Task: estimate the ML-GW (G₀W₀@r²SCAN) result for MgBeH4 (space group No. 141).
Answer: predicted band-gap energy 6.56 eV

Task: estimate the ML-hybrid DFT (HSE06) result for SrCa4Mg3H8Cl8 (space group I222).
Answer: predicted band-gap energy 5.07 eV

Task: estimate the ML-hybrid DFT (HSE06) result for FeVCl4 (space group No. 15).
Answer: predicted band-gap energy 2.99 eV

Q: What does ML-DD-RSH-CAM with r²SCAN's spin-orbit coupling give for Sb7Te21As8PS3 (space group Pnma)?
A: The predicted band-gap energy is 0.70 eV.

Q: What does ML-hybrid DFT (HSE06) give for Cs2Ag3OsO6 (space group No. 12)?
A: The predicted band-gap energy is 0.67 eV.

Task: estimate the ML-hybrid DFT (HSE06) result for Zn2Ga3O6 (space group I-43m).
Answer: predicted band-gap energy 0.37 eV

Q: What does ML-hybrid DFT (HSE06) give for CaSc2PtO6 (space group P21/c)?
A: The predicted band-gap energy is 3.86 eV.

Q: What does ML-hybrid DFT (HSE06) give for CsNbOBr4 (space group No. 5)?
A: The predicted band-gap energy is 2.84 eV.

Q: What does ML-hybrid DFT (HSE06) give for C4H5LuN2O7S (space group P21/c)?
A: The predicted band-gap energy is 4.81 eV.

Q: What does ML-hybrid DFT (HSE06) give for La3Cu2AmO8 (space group P4mm)?
A: The predicted band-gap energy is 1.35 eV.

Q: What does ML-hybrid DFT (HSE06) give for ThSe (space group Fm-3m)?
A: The predicted band-gap energy is 0.00 eV.

Q: What does ML-hybrid DFT (HSE06) give for N4H22Br3O10Pr (space group No. 2) (remark: 4f levels left out)?
A: The predicted band-gap energy is 5.68 eV.

Q: What does ML-hybrid DFT (HSE06) give for NbFeIr3O11 (space group No. 38)?
A: The predicted band-gap energy is 0.00 eV.

Task: estimate the ML-hybrid DFT (HSE06) result for BiSc6S4 (space group No. 63).
Answer: predicted band-gap energy 0.00 eV

Q: What does ML-hybrid DFT (HSE06) give for AgZnGaPo3 (space group Cm)?
A: The predicted band-gap energy is 0.00 eV.

Task: estimate the ML-hybrid DFT (HSE06) result for Ra2YCu2ScO7 (space group No. 47).
Answer: predicted band-gap energy 2.43 eV

Task: estimate the ML-DD-r²SCANH with spin-orbit coupling result for MgHfSb2O8 (space group No. 71).
Answer: predicted band-gap energy 4.83 eV

Task: estimate the ML-hybrid DFT (HSE06) result for Ca2Ni5HW2O14 (space group No. 2).
Answer: predicted band-gap energy 1.51 eV

Q: What does ML-hybrid DFT (HSE06) give for RbCa7Y14Po28Au (space group No. 2)?
A: The predicted band-gap energy is 1.00 eV.

Q: What does ML-hybrid DFT (HSE06) give for Rb6NaYTh2As6 (space group No. 72)?
A: The predicted band-gap energy is 1.64 eV.

Task: estimate the ML-hybrid DFT (HSE06) result for C7H3NO4Zn (space group No. 33).
Answer: predicted band-gap energy 4.56 eV

Task: estimate the ML-G0W0 with spin-orbit coupling result for CsKTe2 (space group Pmc21).
Answer: predicted band-gap energy 2.12 eV

Q: What does ML-hybrid DFT (HSE06) give for SrPt2Bi2 (space group P21/m)?
A: The predicted band-gap energy is 0.00 eV.

Task: estimate the ML-hybrid DFT (HSE06) result for Sc4SnTeSe2 (space group No. 10).
Answer: predicted band-gap energy 0.00 eV